Estimates, from a fitted model

# ML-estimated volume per atom [Å³ per atom]; ML-estimated Debye temperature [K]
SrO<sub>2</sub>H<sub>2</sub>, 11.96, 337
NaNdO<sub>12</sub>V<sub>4</sub>, 13.98, 377
Ca<sub>2</sub>KBH<sub>9</sub>Sb [P2<sub>1</sub>/c, #14], 13.51, 329
CsNa<sub>2</sub>H<sub>4</sub>Br<sub>3</sub>O<sub>2</sub>, 20.0, 182
TaLu<sub>6</sub>Na<sub>3</sub>F<sub>26</sub>, 12.69, 311
NdBi<sub>2</sub>Br<sub>0.02</sub>Cl<sub>0.98</sub>O<sub>4</sub>, 17.18, 278
Mn<sub>0.95</sub>Fe<sub>0.05</sub>Ni<sub>3</sub>, 11.58, 446
KNaN<sub>2</sub>H<sub>4</sub>, 12.35, 345
RbK0.15Ba0.85Fe3F12, 14.71, 315
HfAs<sub>2</sub>C<sub>4</sub>S<sub>2</sub>Cl<sub>2</sub>O<sub>6</sub> [P2<sub>1</sub>/c, #14], 20.5, 203
RhSrF<sub>5</sub>, 13.91, 299
BHNCl, 13.94, 292
Bi<sub>2</sub>FeCrS<sub>6</sub>, 21.2, 241
EuH6S4O16, 11.48, 325
Li2CuNiC6N6, 15.96, 284
SrSiP, 24.6, 351
BaY2S4, 25.4, 300
Lu0.08Ce0.92VO4, 14.60, 405
YCoSc0.3B4.7O10, 9.01, 779
CuSi<sub>4</sub>H<sub>2</sub>Se<sub>4</sub>N<sub>4</sub>, 17.12, 301
TiF, 12.57, 423
NiTlEu, 22.8, 174
AlRb<sub>3</sub>Se<sub>3</sub>, 34.6, 152
ErSi<sub>1.98</sub>Ge<sub>0.02</sub>Ni<sub>2</sub> [I4/mmm, #139], 14.73, 399